Ni2ZrGe2 (P4/nmm, No. 129) was studied in ML-HSE, where its estimated E_gap equals 0.00 eV. the BaSrTi2O6 (100) [perovskite (110)]/MoO3 (100) heterojunction was studied in ML-r2SCAN+rVV10 with HSE06 band edges, where its valence band offset (film relative to the substrate) equals 2.23 eV. Within ML-r2SCAN with hybrid band edges, the a-Ga0.8Ti0.2O1.16N0.29/single-layer WSe2 interface (remark: a learned potential made the glass; this method failed a lab check) is found to have a CBO (barrier for electrons) of -0.03 eV. the CdMgSe (93.75% Cd)/ZnMgTe (31.25% Zn) interface grown on MgS0.3125Te0.6875(001) was studied in ML-HSE06 with spin–orbit coupling (remark: this method failed a lab check), where its valence band offset (first layer relative to the second layer) equals -0.37 eV. Ni2As6Br4O27 (P21212, No. 18) was studied in ML-r²SCAN, where its static dielectric constant κ equals 7.1. Within ML-r2SCAN+rVV10, amorphous GaGeTeSe (atomic ratio Ga:Ge:Te:Se = 11:28:7:54) (remark: a learned potential made the glass) is found to have a Young's modulus of 24.3 GPa. the β-(Al0.625Ga0.375)2O3/β-Al0.75In0.5Ga0.75O3 interface grown on β-Ga2O3(010) was studied in an ML model of a dielectric-dependent hybrid with spin–orbit coupling (remark: this method failed a lab check), where its valence band offset (first layer relative to the second layer) equals -0.10 eV. Within ML-HSE, In_Sr in In2SrSe4 (Fddd, No. 70) (remark: further charges may be stable) is found to have an E(+/0) - E_VBM of 1.04 eV. Within an ML model of the study of adsorption in HSE06+D4 (starting from r2SCAN+rVV10's structures), the (102) surface of AgMg2GaTe4 (I-42m) is found to have an adsorption energy of sulfur from HSE06 with the D4 dispersion correction of 0.09 eV. CoAl(110) on MoO2(−101) (tugarinovite structure) was studied in ML-r2SCAN+rVV10 (remark: this method failed a lab check), where its W_sep equals 1.92 J/m^2. Within ML-r²SCAN, Au4Ni27Al2Ti2Hf (P4/mmm, No. 123) is found to have a shear modulus of 86 GPa. FeCuF6 (R-3, No. 148) was studied in ML-r2SCAN and HSE06, where its static dielectric constant κ equals 8.5. Within ML-r2SCAN+rVV10 with HSE06 band edges, I4/mmm In(101) on F-43m BAs(111)B, fit 2 (remark: this method failed a lab check) is found to have a φBn of 1.54 eV. Nb(110) on C(111) (diamond structure) was studied in ML-r2SCAN+rVV10 with HSE06 band edges, where its φBn equals 4.03 eV. Sb_Ga in ordered Ga0.75Al0.25Sb (P-43m, No. 215) (in the growth that favours it most) was studied in ML-r2SCAN with HSE06 band edges (remark: further charges may be stable), where its defect formation enthalpy with the Fermi energy at midgap equals 1.54 eV. Within ML-r2SCAN+U, a neutral Se vacancy in Mg2V2CoP2Se8O5 (P21/c) (Se-rich) is found to have a formation energy of 1.45 eV. Pd(111) on Nb-ended Nb2AlC(0001) (211 MAX structure) was studied in ML-r2SCAN+rVV10 (remark: this method failed a lab check), where its W_sep equals 5.54 J/m^2. Within ML-r²SCAN, amorphous Co79Fe12Ni9 (remark: a learned potential made the glass) is found to have a formation energy of 0.08 eV atom⁻¹. the NbCrO4 (110) surface (C2/m, No. 12) (from the bulk band edges) was studied in ML-HSE, where its ionisation energy equals 7.09 eV. Within ML-r²SCAN, Ga2AgPd3 (P4/mmm, No. 123) is found to have a ħω_p of 6.62 eV. TiAl13O7Cl9 (Pm, No. 6) was studied in ML-r²SCAN, where its estimated E_gap equals 0.48 eV. Within ML-r2SCAN+rVV10, amorphous AsSeS (atomic ratio As:Se:S = 35:62:3) (remark: a learned potential made the glass) is found to have a formation energy of -0.01 eV atom⁻¹. Within ML-HSE, amorphous Si60Mn40 oxide (remark: a learned potential made the glass) is found to have an estimated bandgap energy with band tails included of 4.29 eV. Within ML-r²SCAN, AuMgLaP2 (P3m1, No. 156) is found to have an optical dielectric constant of 13.7. Within ML-r²SCAN, the (010) surface of DyPt2Si (Pnma) is found to have a work function Φ of 4.19 eV. Within ML-r²SCAN, the (201) surface of ScAg6 (P4/nbm) is found to have a surface energy of 1.06 J/m^2. Within ML-r2SCAN with HSE06 band edges, Na_Ba in Ba3Te2O9 (P63/mmc, No. 194) (in the growth that favours it most) (remark: further charges may be stable) is found to have a defect formation enthalpy with the Fermi energy at midgap of 1.13 eV. the β-Al0.25In0.25Ga1.5O3/β-(Al0.375Ga0.625)2O3 interface grown on β-Al1.5Ga0.5O3(−201) was studied in an ML model of a dielectric-dependent hybrid with spin–orbit coupling (remark: this method failed a lab check), where its conduction band offset (second layer relative to the first layer) equals 0.62 eV. Within ML-r²SCAN, PdCa7Ge2O12 (C2, No. 5) (at 300 K) is found to have a κL (isotopically pure) of 2.16 W/m-K. KCaSb (F-43m, No. 216) was studied in ML-r2SCAN+rVV10, where its electron effective mass m* equals 0.56 m0. Within ML-r2SCAN+rVV10, SnPt2Sb2Te (P21, No. 4) is found to have a shear modulus of 64 GPa. Within ML-r²SCAN, Dy on top of ZnO (0001) is found to have an interfacial energy γ of -7.10 J/m^2.